Surrogate-model predictions for materials that may not exist (not simulated directly).

monoclinic Hf₂ZnTi (P2₁/m) by ML-r2SCAN => stiffness matrix element C33 173 GPa
triclinic Na₂LuBiTe₄ (P1) by ML-r²SCAN+rVV10 => stiffness matrix element C33 54 GPa
monoclinic FeBa₃O₈ (Cm) by ML-r²SCAN+U and HSE06 => stiffness matrix element C33 110 GPa
rhombohedral Sr₂AlGa₄Ge₃Pt₃W (R3m) by ML-r2SCAN => stiffness matrix element C33 146 GPa
monoclinic NdTm₃S₆ (P2₁/m) by ML-r2SCAN => stiffness matrix element C33 131 GPa
monoclinic PdTiW₂C₃ (Cm) by ML-r2SCAN => stiffness matrix element C33 487 GPa
monoclinic Nd₃ErTh₁₅TiSb (Pm) by ML-r2SCAN => stiffness matrix element C33 89 GPa
tetragonal AlRhIrIn (I4̄m2) by ML-r2SCAN => stiffness matrix element C33 276 GPa
monoclinic CsTeO₄ (P2₁/c) by ML-r2SCAN => stiffness matrix element C33 82 GPa
tetragonal Hf₂Zr₂Zn₃Ga₃Bi₆ (P4/m) by ML-r2SCAN => stiffness matrix element C33 123 GPa
tetragonal Sr₃SiNiPtS₃ (P4/mmm) by ML-r2SCAN => stiffness matrix element C33 121 GPa
rhombohedral Cd₃CoCl₈ (R3̄m) by ML-r²SCAN+rVV10 => stiffness matrix element C33 23 GPa
triclinic CuMn₂O₂(SeO₄) (P1̄) by ML-r²SCAN+U => stiffness matrix element C33 130 GPa
orthorhombic TiPd₃Au₄ (Immm) by ML-r2SCAN => stiffness matrix element C33 221 GPa
Li4CoAuO5 (Cmcm) by ML-r²SCAN+U => stiffness matrix element C33 190 GPa
C10H10BrClN2OS (P-1) by ML-r²SCAN+rVV10 => stiffness matrix element C33 23 GPa
monoclinic Sc₆GaS₅ (C2/m) by ML-r2SCAN => stiffness matrix element C33 164 GPa
monoclinic Hf₂Ta₈NbCo₂ (Cm) by ML-r2SCAN => stiffness matrix element C33 276 GPa
LaSmTe3O12 (C2/c) by ML-r2SCAN => stiffness matrix element C33 183 GPa
RbLiZrF6 (I4/m) by ML-r2SCAN => stiffness matrix element C33 78 GPa
monoclinic RaTi₃SbNO₇ (Cm) by ML-r2SCAN => stiffness matrix element C33 133 GPa
trigonal Tl₂PbF₆ (P3̄m1) by ML-r2SCAN => stiffness matrix element C33 62 GPa
orthorhombic ScHfZn₄ (Pmmm) by ML-r2SCAN => stiffness matrix element C33 170 GPa
tetragonal U₂Ti₃Cu₅As₅ (I4/mmm) by ML-r2SCAN => stiffness matrix element C33 195 GPa